Rough figures, taken from calculations and perturbed at random

We ran approximate HSE06 on Be on B's site next to Mg on B's site in bulk hexagonal BN (remark: Be_B–Mg_B(0) has rearranged away from the named sites) and found that its binding energy (positive if they attract) (between neutral defects) is 1.92 eV.
We ran approximate HSE06 on a complex of W replacing a Hf atom and an O_i interstitial in Hf0.5Zr0.5O2 in hafnia's polar orthorhombic form, with Hf and Zr in alternate (001) planes and found that its position of the -1/-2 level above the VBM is 3.91 eV.
When Mg migration by the interstitial mechanism in GaN (P63mc) (wurtzite, charge +2) is calculated with approximate HSE06, the kinetic barrier to long-range diffusion (in all three dimensions) is 2.01 eV.
When Y at a site normally held by Al and the Si-on-Al substitution on neighbouring sites in wurtzite AlN is calculated with approximate HSE06, the binding energy associated with Si_Al(+1) + Y_Al(0) → Si_Al–Y_Al(+1) is 0.12 eV.
We ran approximate HSE06 on the Mg_Hf-Nb_Hf pair in monoclinic HfO2 (P21/c) (remark: the host may rearrange around Mg_Hf–Nb_Hf(+1); the host may rearrange around Mg_Hf(+2)) and found that its binding energy when E_F lies at the host's own trapped hole's level is -0.47 eV.
We ran approximate HSE06 on Ga on Al's site next to Ga on Al's site in α-Al2O3 (R-3c) and found that its E_B (neutral) is 0.2 eV.
We ran approximate HSE06 on Al on Si's site next to N on O's site in hafnon, HfSiO4 (remark: Al_Si–N_O(+6) has rearranged away from the named sites; Al_Si–N_O(+6) may not be converged; N_O(+5) may not be converged; the host may rearrange around N_O(+5)) and found that its binding energy when E_F lies at the valence band's top is 4.28 eV.
We ran approximate HSE06 on the 1NN complex of one Sn atom in place of a host In atom with F at an interstitial site in crystalline InGaZnO4, with Ga and Zn ordered in rows (remark: Sn_In–F_i(+2) can rearrange into a lower defect; Sn_In–F_i(+1) is lower with its parts further apart; the host may rearrange around Sn_In–F_i(+1); Sn_In–F_i can rearrange into a lower defect) and found that its +2/+1 level relative to the VBM is -0.65 eV.
We ran approximate HSE06 on a nearest-neighbor pair of a F_C substitution and a C atom occupying a Si site in 4H-SiC (P63mc) and found that its reaction energy gain for C_Si(0) + F_C(-1) + 2 e⁻ → C_Si–F_C(-3) is 2.63 eV.
When interstitial H diffusion in AlAs (F-43m) (zinc-blende, charge +1) is calculated with approximate r2SCAN, the migration barrier (in all three dimensions) is 0.72 eV.
We ran approximate HSE06 on interstitial F and the Sr_Zr substitutional defect side by side in monoclinic ZrO2 (remark: Sr_Zr–F_i(0) can rearrange into a lower defect; the host may rearrange around Sr_Zr–F_i(0); Sr_Zr–F_i can rearrange into a lower defect; the host may rearrange around Sr_Zr(0); the host may rearrange around F_i(0); F_i can rearrange into a lower defect) and found that its binding energy (positive if they attract) (Sr_Zr(0) + F_i(0) → Sr_Zr–F_i(0)) is 1.71 eV.
We ran approximate HSE06 on a nearest-neighbor pair of S replacing a Si atom and a C atom occupying a Si site in c-Si and found that its binding energy (positive if they attract) (C_Si(0) + S_Si(+1) → C_Si–S_Si(+1)) is 0.83 eV.